Estimates for ideal, clean interfaces

Rb$_{2}$PtC$_{2}$ (10$\bar{1}$0) covered by Pt (111) was studied in estimated r2SCAN+rVV10 (remark: this method failed a lab check: work of separation), where its work per unit area to separate the interface into two free surfaces equals 0.83 J m⁻².
Within estimated r2SCAN+rVV10, ErMg (100) covered by Au (111) is found to have a work per unit area to separate the interface into two free surfaces of 3.39 J m⁻².
NbO (110) covered by Zr$_{2}$Se (110) was studied in estimated r2SCAN+rVV10, where its work per unit area to separate the interface into two free surfaces equals 2.33 J m⁻².
Within estimated r2SCAN+rVV10, LaRh$_{2}$ (111) covered by Rh (111) is found to have a work per unit area to separate the interface into two free surfaces of 3.6 J m⁻².
BaSrTi$_{2}$O$_{6}$ (100) [perovskite (110)] covered by PtSn (10$\bar{1}$0) was studied in estimated r2SCAN+rVV10 (remark: this method failed a lab check: work of separation), where its work per unit area to separate the interface into two free surfaces equals 1.07 J m⁻².
Within estimated r2SCAN+rVV10, CuBr (110) covered by InGaAs$_{2}$ (001) [zincblende (100)] is found to have a work per unit area to separate the interface into two free surfaces of 0.54 J m⁻².
InP (110) covered by MnPt (001) was studied in estimated r2SCAN+rVV10 (remark: this method failed a lab check: work of separation), where its work per unit area to separate the interface into two free surfaces equals 2.32 J m⁻².
TaO$_{2}$ (110) covered by MoC (10$\bar{1}$0) was studied in estimated r2SCAN+rVV10, where its work per unit area to separate the interface into two free surfaces equals 2.5 J m⁻².
hexagonal NbN (10$\bar{1}$2) covered by Lu (0001) was studied in estimated r2SCAN+rVV10, where its work per unit area to separate the interface into two free surfaces equals 4.57 J m⁻².
Within estimated r2SCAN+rVV10, Im-3m Ir3Ge7(110) on I4/mcm Mo5Si3(101) is found to have a work per unit area to separate the interface into two free surfaces of 3.24 J m⁻².
Y (0001) on top of HfSiO$_{4}$ (101) (zircon type) was studied in estimated r2SCAN+rVV10 (remark: this method failed a lab check: a work of adhesion's change between two substrates), where its reversible work per unit area to separate the interface into two free surfaces equals 1.98 J m⁻².
Within estimated r2SCAN+rVV10, Mo$_{3}$Si (110) covered by Al (111) is found to have a work per unit area to separate the interface into two free surfaces of 4.56 J m⁻².
Within estimated r2SCAN+rVV10, CuInTe$_{2}$ (001) covered by RuO$_{2}$ (110) (remark: this method failed a lab check: work of separation) is found to have a work per unit area to separate the interface into two free surfaces of 1.15 J m⁻².
BaPdS$_{2}$ (010) covered by trigonal La$_{2}$O$_{3}$ (0001) was studied in estimated r2SCAN+rVV10, where its work per unit area to separate the interface into two free surfaces equals 0.66 J m⁻².
ScVO$_{4}$ (100) covered by Mo (110) was studied in estimated r2SCAN+rVV10 (remark: this method failed a lab check: work of separation), where its work per unit area to separate the interface into two free surfaces equals 1.57 J m⁻².
Ru (0001) covered by TaB$_{2}$ (0001) was studied in estimated r2SCAN+rVV10, where its work per unit area to separate the interface into two free surfaces equals 6.04 J m⁻².
Within estimated r2SCAN+rVV10, Pmc21 ScAlN2(100) [wurtzite (11-20)] on Pnma TlF3(010) is found to have a work per unit area to separate the interface into two free surfaces of 3.11 J m⁻².
Within estimated r2SCAN+rVV10, R-3m KPrO2(0001) on R-3m GeSb2Te4(0001) is found to have a work per unit area to separate the interface into two free surfaces of 0.37 J m⁻².
Within estimated r2SCAN+rVV10, P63/mmc NiSb(0001) on Cc Cu2GeSe3(010) (remark: this method failed a lab check: work of separation) is found to have a work per unit area to separate the interface into two free surfaces of 2.08 J m⁻².
Lu$_{2}$O$_{3}$ (110) covered by ZrS$_{3}$ (001) was studied in estimated r2SCAN+rVV10, where its work per unit area to separate the interface into two free surfaces equals 0.6 J m⁻².
Within estimated r2SCAN+rVV10, Pnnm CuSe2(001) on Pmmn Ag3Sn(100) is found to have a work per unit area to separate the interface into two free surfaces of 1.1 J m⁻².
Within estimated r2SCAN+rVV10, Cu (001) on top of Mo-terminated MoB$_{2}$ (0001) (rhombohedral MoB$_{2}$ type) (remark: this method has passed no lab check, and failed one on pairs that react) is found to have a reversible work per unit area to separate the interface into two free surfaces of 4.19 J m⁻².
HfSe$_{3}$ (001) covered by Pa (110) was studied in estimated r2SCAN+rVV10 (remark: this method failed a lab check: work of separation), where its work per unit area to separate the interface into two free surfaces equals 2.18 J m⁻².
Pnma TiB(001) on Fm-3m Co(100) was studied in estimated r2SCAN+rVV10, where its work per unit area to separate the interface into two free surfaces equals 4.42 J m⁻².